Estimated by a model fitted to DFT

sphalerite-type cadmium telluride, Fe_{i}-Ni_{Cd} complex | ML-HSE06 hybrid DFT | binding energy (positive if they attract) (Fermi level at mid-gap): 0.12 eV
SiC in P63mc, Fe migration by the vacancy mechanism, 4H, on Si's site, paired with a vacancy of Si, charge +2 | ML-predicted HSE06 hybrid DFT | migration barrier: 5.95 eV
InGaZnO4 (IGZO) in P2/m, Li_{Zn}-Ca_{Zn} complex, ordered alloy | estimated HSE06 hybrid DFT | binding energy (positive if they attract) (between neutral defects): 0.19 eV
zinc-blende SiGe in F-43m, P on Ge's site next to interstitial Cu, an ordered alloy | ML-predicted HSE06 hybrid DFT (remark: shallow levels aren't counted) | transition level above valence band (+2/0): 0.5 eV
monoclinic zirconium oxide in P21/c, O_{i}-Li_{Zr} complex | estimated HSE06 hybrid DFT (remark: shallow levels aren't counted) | transition level above valence band (-1/-3): 2.08 eV
monoclinic gallia, Se_{O}-Ge_{Ga} complex | estimated HSE06 hybrid DFT | binding energy (positive if they attract) (between neutral defects): -0.07 eV
zincblende gallium(III) arsenide, Ti_{Ga}-Ta_{Ga} complex | estimated HSE06 hybrid DFT | binding energy (positive if they attract) (Ta_Ga(+1) + Ti_Ga(+1) → Ta_Ga–Ti_Ga(+2)): -0.04 eV
rutile stannic oxide, N_{O}-Mo_{Sn} complex | surrogate HSE06 hybrid DFT | binding energy (positive if they attract) (Mo_Sn(+1) + N_O(-1) → Mo_Sn–N_O(0)): 1.11 eV
2H-aluminum nitride, O_{i}-Ca_{Al} complex | ML-estimated HSE06 hybrid DFT | binding energy (positive if they attract) (Fermi level at mid-gap): 0.63 eV
cubic Sc2O3 in Ia-3, Nb on Sc's site next to interstitial Ni | surrogate HSE06 hybrid DFT (remark: shallow levels aren't counted) | transition level above valence band (+4/+3): 1.69 eV
bixbyite yttrium(III) oxide, In_{Y}-F_{O} complex | ML-estimated HSE06 hybrid DFT (remark: shallow levels aren't counted) | transition level above valence band (+1/-1): 4.7 eV
YF3 in Pnma, Sc migration by the interstitial mechanism, orthorhombic, charge +3 | surrogate r2SCAN meta-GGA | migration barrier: 1.88 eV
rutile titania, Cu_{i}-Br_{O} complex | estimated HSE06 hybrid DFT | binding energy (positive if they attract) (Br_O(+3) + Cu_i(+2) → Br_O–Cu_i(+5)): -0.21 eV
HfSiO4 (hafnium orthosilicate) in I41/amd, Zr_{Hf}-C_{Hf} complex | ML-HSE06 hybrid DFT (remark: shallow levels aren't counted) | transition level above valence band (0/-2): 4.7 eV
m-hafnium dioxide, F_{i}-Te_{O} complex | ML-estimated HSE06 hybrid DFT | binding energy (positive if they attract) (Fermi level at the host's own trapped hole's level): 0.6 eV
zinc-blende GaP in F-43m, Nb on Ga's site next to interstitial Cr | surrogate HSE06 hybrid DFT | binding energy (positive if they attract) (Nb_Ga(0) + Cr_i(+1) → Nb_Ga–Cr_i(+1)): 0.67 eV
zincblende gallium antimonide, Vac_{Ga}-mediated Ni_{Ga} diffusion, singly positive | surrogate HSE06 hybrid DFT | migration barrier: 1.49 eV
zinc-blende ZnS in F-43m, Ag on Zn's site next to Hf on Zn's site | ML-HSE06 hybrid DFT | binding energy (positive if they attract) (Ag_Zn(-1) + Hf_Zn(+2) → Ag_Zn–Hf_Zn(+1)): 0.9 eV
θ-aluminium oxide, diffusion of interstitial antimony, triply positive | ML-estimated HSE06 hybrid DFT | migration barrier: 1.39 eV
wurtzite ZnO in P63mc, Ge on Zn's site next to interstitial Fe | ML-HSE06 hybrid DFT (remark: shallow levels aren't counted) | transition level above valence band (+4/+3): 0.6 eV
rocksalt magnesia, Cu_{i}-Sc_{Mg} complex | ML-HSE06 hybrid DFT | binding energy (positive if they attract) (Fermi level at mid-gap): -0.32 eV
hexagonal lanthanum(III) oxide, diffusion of interstitial bromine, singly negative | surrogate r2SCAN meta-GGA | migration barrier: 0.92 eV
bixbyite indium sesquioxide, diffusion of interstitial cobalt, net charge 0 | ML-predicted r2SCAN meta-GGA | migration barrier: 0.59 eV
h-boron nitride in P63/mmc, Zr_{B}-F_{N} complex | surrogate HSE06 hybrid DFT (remark: shallow levels aren't counted) | transition level above valence band (+1/-1): 3.7 eV
zincblende zinc(II) selenide, Na_{Zn}-Na_{Zn} complex | estimated HSE06 hybrid DFT (remark: shallow levels aren't counted) | transition level above valence band (-1/-2): 0.35 eV
BeO in P63mc, Pt migration by the interstitial mechanism, wurtzite, charge 0 | ML-HSE06 hybrid DFT | migration barrier: 1.05 eV
bcc tungsten, Vac_{W}-mediated Na_{W} diffusion | ML-estimated r2SCAN meta-GGA | migration barrier: 1.98 eV
wurtzite gallium(III) nitride in P63mc, Na_{i}-F_{N} complex | ML-estimated HSE06 hybrid DFT (remark: shallow levels aren't counted) | transition level above valence band (+3/+1): 1.96 eV
low quartz (silicon dioxide), Te_{O}-Ge_{Si} complex | estimated HSE06 hybrid DFT | binding energy (positive if they attract) (Fermi level at the valence band's top): 1.11 eV
fluorite-type calcium fluoride, diffusion of interstitial rhenium, doubly positive | surrogate HSE06 hybrid DFT | migration barrier: 2.33 eV
diamond cubic Si in Fd-3m, Pt on Si's site next to interstitial Mn | ML-HSE06 hybrid DFT | binding energy (positive if they attract) (Fermi level at the conduction band's bottom): 1.46 eV
zircon-type ZrSiO4, Fe_{Zr}-F_{O} complex | ML-estimated HSE06 hybrid DFT | binding energy (positive if they attract) (F_O(+1) + Fe_Zr(+1) → F_O–Fe_Zr(+2)): -0.2 eV